Approximate values from a learned model for real and hypothetical materials (not first-principles results).

amorphous B67Al33 oxide
functional: ML-DFT (r2SCAN)
remark: a learned potential made the glass
static dielectric constant: 4.71

a-In–Al–W–Si–O (22.3 at.% In, 6.2 at.% Al, 4.7 at.% W, 3.3 at.% Si and 63.5 at.% O)
functional: ML-DFT (r2SCAN)
remark: a learned potential made the glass
static dielectric constant: 13.7

amorphous Ti54Te46 oxide
functional: ML-DFT (r2SCAN)
remark: a learned potential made the glass
static dielectric constant: 25.1

a-Nb–Zr–O (17.4 at.% Nb, 13.1 at.% Zr and 69.6 at.% O)
functional: ML-DFT (r2SCAN)
remark: a learned potential made the glass
static dielectric constant: 23.3

amorphous In59C41 at 2.342 g/cm³
functional: ML-DFT (r2SCAN)
remark: a learned potential made the glass
static dielectric constant: 20.5

amorphous Zr69Si17Fe14 oxynitride with 32% N
functional: ML-DFT (r2SCAN)
remark: a learned potential made the glass
static dielectric constant: 22.2

amorphous Hf72Zr12Ta8Y8 oxide
functional: ML-DFT (r2SCAN)
remark: a learned potential made the glass
static dielectric constant: 20.0

a-Zr–Y–Ca–O–N (21.4 at.% Zr, 13.5 at.% Y, 4.7 at.% Ca, 45.9 at.% O and 14.5 at.% N)
functional: ML-DFT (r2SCAN)
remark: a learned potential made the glass
static dielectric constant: 22.4

a-W–Y–O (20.5 at.% W, 7.2 at.% Y and 72.3 at.% O)
functional: ML-DFT (r2SCAN)
remark: a learned potential made the glass
static dielectric constant: 11.0

a-Si–Nb–O (18.1 at.% Si, 13.1 at.% Nb and 68.8 at.% O)
functional: ML-DFT (r2SCAN)
remark: a learned potential made the glass
static dielectric constant: 8.1

a-Al–K–Si–Sr–O (25.5 at.% Al, 9.5 at.% K, 5.6 at.% Si, 2.6 at.% Sr and 56.8 at.% O)
functional: ML-DFT (r2SCAN)
remark: a learned potential made the glass
static dielectric constant: 7.33

a-In–Zn–Ga–O (22.3 at.% In, 14.1 at.% Zn, 6.4 at.% Ga and 57.2 at.% O)
functional: ML-DFT (r2SCAN)
remark: a learned potential made the glass
static dielectric constant: 14.6

a-Ga–In–Zn–O (24.6 at.% Ga, 8.4 at.% In, 8.8 at.% Zn and 58.2 at.% O)
functional: ML-DFT (r2SCAN)
remark: a learned potential made the glass
static dielectric constant: 12.7

a-Pb–Zn–Ta–Nb–O (15.4 at.% Pb, 10.3 at.% Zn, 9.9 at.% Ta, 4 at.% Nb and 60.4 at.% O)
functional: ML-DFT (r2SCAN)
remark: a learned potential made the glass
static dielectric constant: 21.0

a-SiC0.472N1.306 (mass density 2.552 g cm⁻³)
functional: ML-DFT (r2SCAN)
remark: a learned potential made the glass
static dielectric constant: 8.2

a-Te–Ge–Mg–O (23.6 at.% Te, 6.9 at.% Ge, 4.2 at.% Mg and 65.3 at.% O)
functional: ML-DFT (r2SCAN)
remark: a learned potential made the glass
static dielectric constant: 16.4